monoclinic Ca3Zn12IrPt5Rh3 (#6) was studied in ML-r2SCAN, where its mean imaginary part of the interband dielectric function from 800 to 2500 nm equals 39.5.
tetragonal MgMoCo2 (#123) was studied in ML-r2SCAN, where its mean imaginary part of the interband dielectric function from 800 to 2500 nm equals 32.9.
hexagonal PSb (#194) was studied in ML-r2SCAN, where its mean imaginary part of the interband dielectric function from 800 to 2500 nm equals 25.6.
Within ML-r2SCAN, Ca34NbGa21Mo2 (P4/mmm) is found to have a mean imaginary part of the interband dielectric function from 800 to 2500 nm of 36.1.
tetragonal TaAgAu2 (#123) was studied in ML-r2SCAN, where its mean imaginary part of the interband dielectric function from 800 to 2500 nm equals 36.9.
Within ML-r2SCAN, tetragonal SrYAg2 (#123) is found to have a mean imaginary part of the interband dielectric function from 800 to 2500 nm of 20.9.
RbTe2O6 (Fd-3m) was studied in ML-r2SCAN, where its mean imaginary part of the interband dielectric function from 800 to 2500 nm equals 10.8.
rhombohedral Ge4Bi10Ir15S6 (#166) was studied in ML-r2SCAN, where its mean imaginary part of the interband dielectric function from 800 to 2500 nm equals 22.9.
Within ML-r2SCAN, orthorhombic HfGe (#63) is found to have a mean imaginary part of the interband dielectric function from 800 to 2500 nm of 35.2.
Within ML-r2SCAN, cubic CaAu4Sn (#216) is found to have a mean imaginary part of the interband dielectric function from 800 to 2500 nm of 47.4.
tetragonal NiYAg (#129) was studied in ML-r2SCAN, where its mean imaginary part of the interband dielectric function from 800 to 2500 nm equals 31.4.
Within ML-r2SCAN, hexagonal AgZnGe (#187) is found to have a mean imaginary part of the interband dielectric function from 800 to 2500 nm of 40.9.
Sc2NbIn (P4/mmm) was studied in ML-r2SCAN, where its mean imaginary part of the interband dielectric function from 800 to 2500 nm equals 32.7.
Within ML-r2SCAN, cubic Ir2CoGa (#225) is found to have a mean imaginary part of the interband dielectric function from 800 to 2500 nm of 17.4.
Within ML-r2SCAN, orthorhombic CaPd2Ga2 (#70) is found to have a mean imaginary part of the interband dielectric function from 800 to 2500 nm of 43.2.
cubic Ti3PtAl2N (#227) was studied in ML-r2SCAN, where its mean imaginary part of the interband dielectric function from 800 to 2500 nm equals 41.8.
Within ML-r2SCAN+rVV10, trigonal ZrScBe2 (#164) is found to have a mean imaginary part of the interband dielectric function from 800 to 2500 nm of 32.5.
Within ML-r2SCAN, Ca2Co3Ir2Ga4 (Fmmm) is found to have a mean imaginary part of the interband dielectric function from 800 to 2500 nm of 40.0.
hexagonal Ca3LaSi4Ni6Pt4 (#187) was studied in ML-r2SCAN, where its mean imaginary part of the interband dielectric function from 800 to 2500 nm equals 37.4.
Within ML-r2SCAN, tetragonal Fe6AgSn (#123) is found to have a mean imaginary part of the interband dielectric function from 800 to 2500 nm of 33.4.
Within ML-r2SCAN, orthorhombic ordered Ba3Zr0.5Ti0.5As4 (#65) is found to have a mean imaginary part of the interband dielectric function from 800 to 2500 nm of 6.8.
orthorhombic Sc2PdCuAl4 (#38) was studied in ML-r2SCAN, where its mean imaginary part of the interband dielectric function from 800 to 2500 nm equals 33.5.
hexagonal GaCuAg2Au3 (#191) was studied in ML-r2SCAN, where its mean imaginary part of the interband dielectric function from 800 to 2500 nm equals 42.7.
Within ML-r2SCAN, monoclinic LaCoCu (#14) is found to have a mean imaginary part of the interband dielectric function from 800 to 2500 nm of 39.8.
tetragonal ScRh5In4 (#123) was studied in ML-r2SCAN, where its mean imaginary part of the interband dielectric function from 800 to 2500 nm equals 28.7.
Within ML-r2SCAN, tetragonal YRu2Ag (#123) is found to have a mean imaginary part of the interband dielectric function from 800 to 2500 nm of 42.3.
orthorhombic CaZn2AuGe (#44) was studied in ML-r2SCAN, where its mean imaginary part of the interband dielectric function from 800 to 2500 nm equals 18.2.
Within ML-r2SCAN, rhombohedral Ca8LaNi6 (#148) is found to have a mean imaginary part of the interband dielectric function from 800 to 2500 nm of 34.3.
Within ML-r2SCAN, LaAg5Zn7 (Imm2) is found to have a mean imaginary part of the interband dielectric function from 800 to 2500 nm of 59.2.
orthorhombic Ca3Co (#74) was studied in ML-r2SCAN, where its mean imaginary part of the interband dielectric function from 800 to 2500 nm equals 30.2.
hexagonal MgCuIn (#189) was studied in ML-r2SCAN, where its mean imaginary part of the interband dielectric function from 800 to 2500 nm equals 52.3.
tetragonal ZrRh4Zn2Ca (#123) was studied in ML-r2SCAN, where its mean imaginary part of the interband dielectric function from 800 to 2500 nm equals 31.3.